Surrogate-model predictions

Q: What does estimated HSE06 give for a C atom occupying a Ga site next to a missing O atom in β-Ga2O3 (remark: shallow levels aren't counted)?
A: The +3/+1 charge-state transition energy above the VBM is 2.87 eV.

Task: estimate the surrogate HSE06 result for Mo on Sn's site next to Sr on Sn's site in rutile SnO2.
Answer: binding energy associated with Mo_Sn(+2) + Sr_Sn(-1) → Mo_Sn–Sr_Sn(+1) 1.5 eV

Q: What does ML-estimated HSE06 give for one Y atom in place of a host Si atom as a nearest neighbour of one B atom in place of a host Si atom in quartz (SiO2) (P3221)?
A: The stabilization energy of the pair in B_Si(0) + Y_Si(0) → B_Si–Y_Si(0) is 1.8 eV.

Task: estimate the estimated HSE06 result for a complex of a single Al atom replacing Ga and one Al atom in place of a host Ga atom at nearest-neighbour separation in zinc-blende GaAs.
Answer: charge-conserving binding energy for Al_Ga(0) + Al_Ga(0) → Al_Ga–Al_Ga(0) -0.04 eV

Q: What does ML-estimated HSE06 give for Sb on La's site next to Y on La's site in hexagonal La2O3?
A: The binding energy in the neutral charge state is 0.14 eV.

Q: What does estimated HSE06 give for the nearest-neighbour pair of interstitial Cu and an extra Na atom between lattice sites in anatase TiO2?
A: The fixed-charge binding energy (q = +2) is 0.01 eV.

Q: What does estimated HSE06 give for a single Si atom replacing Zn and a single Fe atom replacing Zn side by side in wurtzite ZnO?
A: The binding energy in the neutral charge state is 0.07 eV.

Q: What does ML-predicted HSE06 give for N on Ga's site next to interstitial Co in wurtzite GaN?
A: The complex binding energy for total charge 0 is 2.51 eV.

Q: What does ML-predicted HSE06 give for the nearest-neighbour configuration of the B-on-Ca substitution and an interstitial Li atom in CaF2 (Fm-3m)?
A: The binding energy for B_Ca(+1) + Li_i(+1) → B_Ca–Li_i(+2) is 0.27 eV.

Q: What does ML-predicted HSE06 give for interstitial Be next to interstitial Co in wurtzite BeO (P63mc) (remark: shallow levels aren't counted)?
A: The location of ε(0/-1) above the valence band edge is 7.09 eV.

Task: estimate the ML-HSE06 result for the Se_O-V_Ge pair in quartz-type GeO2.
Answer: binding energy of the neutral pair 5.09 eV

Q: What does ML-predicted HSE06 give for a complex of substitutional titanium on the hafnium sublattice and substitutional tungsten on the silicon sublattice in HfSiO4 (I41/amd) (remark: shallow levels aren't counted)?
A: The 0/-1 thermodynamic level below the CBM is 2.63 eV.

Q: What does estimated r2SCAN give for Sc(Si) diffusing via V(Si) in NiSi2 (Fm-3m) (fluorite-type)?
A: The migration barrier is 1.93 eV.

Task: estimate the surrogate HSE06 result for substitutional F on the C sublattice next to an extra, interstitial Li atom in 4H-SiC.
Answer: complex binding energy, F_C(0) + Li_i(+1) → F_C–Li_i(+1) 1.42 eV

Q: What does estimated HSE06 give for the nearest-neighbour pair of the Cl_N substitutional defect and interstitial Na in orthorhombic Si2N2O?
A: The charge-conserving binding energy for Cl_N(+2) + Na_i(+1) → Cl_N–Na_i(+3) is -1.19 eV.

Q: What does surrogate HSE06 give for a complex of Ge substituting for B and an O atom occupying a N site in BN (F-43m) (remark: shallow levels aren't counted)?
A: The (0/-2) level measured from the valence band maximum is 5.75 eV.